Estimates from a network trained on simulations for possibly hypothetical materials (not calculations).

With ML-r2SCAN+rVV10 with HSE06 band edges, we obtain for monolayer MoTe2/CoSi2(111) (remark: this method failed a lab check) an electron Schottky barrier of 1.08 eV.

With ML-r2SCAN+rVV10 with HSE06 band edges, we obtain for monolayer BiOI/Ga(010) (remark: this method failed a lab check) an electron Schottky barrier of -0.36 eV.

Calculations on monolayer InSe on Ca2N with ML-r2SCAN+rVV10 with HSE06 band edges (remark: this method failed a lab check) yield an electron Schottky barrier of 0.37 eV.

With ML-r2SCAN+rVV10 with HSE06 band edges, we obtain for monolayer Sb2Te3/RhTe2 (remark: this method failed a lab check) an electron Schottky barrier of 0.24 eV.

Calculations on monolayer Bi2Te3/TaN(110) with ML-r2SCAN+rVV10 with HSE06 band edges (remark: this method failed a lab check) yield an electron Schottky barrier of -0.68 eV.

Calculations on monolayer BiOBr on Sn(100) with ML-r2SCAN+rVV10 with HSE06 band edges (remark: this method failed a lab check) yield an electron Schottky barrier of -0.33 eV.

Calculations on monolayer PbI2/Pd(100) with ML-r2SCAN+rVV10 with HSE06 band edges (remark: this method failed a lab check) yield an electron Schottky barrier of 1.00 eV.

With ML-r2SCAN+rVV10 with HSE06 band edges, we obtain for monolayer antimonene/Mg(0001) (remark: this method failed a lab check) an electron Schottky barrier of 0.67 eV.

Calculations on monolayer ZrNCl/Sn(100) with ML-r2SCAN+rVV10 with HSE06 band edges (remark: this method failed a lab check) yield an electron Schottky barrier of 0.19 eV.

With ML-r2SCAN+rVV10 with HSE06 band edges, we obtain for monolayer MoS2/Ta(110) (remark: this method failed a lab check) an electron Schottky barrier of 0.88 eV.

Calculations on monolayer BiOBr/PdBi2 with ML-r2SCAN+rVV10 with HSE06 band edges (remark: this method failed a lab check) yield an electron Schottky barrier of -0.44 eV.

Calculations on monolayer PdS2/Ni(111) with ML-r2SCAN+rVV10 with HSE06 band edges (remark: this method failed a lab check) yield an electron Schottky barrier of 0.78 eV.

With ML-r2SCAN+rVV10 with HSE06 band edges, we obtain for monolayer ZrS3 on Sc(0001) (remark: this method failed a lab check) an electron Schottky barrier of -0.07 eV.

With ML-r2SCAN+rVV10 with HSE06 band edges, we obtain for monolayer SnS2 on Co(0001) (remark: this method failed a lab check) an electron Schottky barrier of 0.40 eV.

With ML-r2SCAN+rVV10 with HSE06 band edges, we obtain for monolayer ZrNCl on Rh(110) (remark: this method failed a lab check) an electron Schottky barrier of 0.06 eV.

With ML-r2SCAN+rVV10 with HSE06 band edges, we obtain for monolayer α-In2Se3 (tetrahedral In down)/Cu(111) (remark: this method failed a lab check) an electron Schottky barrier of 0.28 eV.

With ML-r2SCAN+rVV10 with HSE06 band edges, we obtain for monolayer α-In2Se3 (octahedral In down)/Rh(111) (remark: this method failed a lab check) an electron Schottky barrier of -0.31 eV.

With ML-r2SCAN+rVV10 with HSE06 band edges, we obtain for monolayer GaTe/TiN(110) (remark: this method failed a lab check) an electron Schottky barrier of 0.44 eV.

Calculations on monolayer PdS2 on Au(111) with ML-r2SCAN+rVV10 with HSE06 band edges (remark: this method failed a lab check) yield an electron Schottky barrier of 0.59 eV.

Calculations on monolayer ZrSe3/Tl(10-10) with ML-r2SCAN+rVV10 with HSE06 band edges (remark: this method failed a lab check) yield an electron Schottky barrier of 0.38 eV.

Calculations on monolayer PtSe2 on Fe(100) with ML-r2SCAN+rVV10 with HSE06 band edges (remark: this method failed a lab check) yield an electron Schottky barrier of 1.17 eV.

Calculations on monolayer MoS2/Hf(0001) with ML-r2SCAN+rVV10 with HSE06 band edges (remark: this method failed a lab check) yield an electron Schottky barrier of 0.88 eV.

Calculations on monolayer PdSe2 on Ag(100) with ML-r2SCAN+rVV10 with HSE06 band edges (remark: this method failed a lab check) yield an electron Schottky barrier of 0.68 eV.

Calculations on monolayer ZrSe2/ZrSiTe with ML-r2SCAN+rVV10 with HSE06 band edges (remark: this method failed a lab check) yield an electron Schottky barrier of 0.28 eV.